Machine-learning estimates, not calculations

Mg(10-11) [P6_3/mmc]/Ti2O3(11-20) [R-3c] junction by ML-predicted r²SCAN+rVV10 => work of separation 1.46 J/m²